Predictions of a model fitted to DFT for known or invented materials.

We ran ML-r2SCAN and r2SCAN+rVV10 on Sr2NCl (strontium nitride chloride) in R-3m and found that its reflectance below the gap is 0.121.